# Learned estimates of DFT results for possibly hypothetical materials

At the ML-r2SCAN+rVV10 level, the NbS$_2$/1L PdSe$_2$ junction shows a W$_{ad}$ (unrelaxed) of 0.33 J/m2.